Values estimated by a neural network for possibly hypothetical materials.

Crystal; Symmetry; Case; Method; Remark; Result
TiMg3; P42/mnm; -; ML-DFT (PBEsol); -; bulk elastic modulus 50.4 GPa
Ba2LaAsO6; No. 12; As-on-La antisite, in the growth that favours it most; ML-r²SCAN with HSE06 band edges; further charges may be stable; formation energy for EF in the middle of the band gap 1.56 eV
Rb2PtAs4Se8; P-1; (011) surface; ML-r²SCAN+rVV10; -; ionisation energy 4.84 eV
Al0.5625Ga0.4375As0.0625Sb0.9375/AlAs1−xSbx (x = 0.5) interface on GaSb(001); -; -; ML-HSE06+SOC; this method failed a lab check; VBO (first layer relative to the second layer) 0.34 eV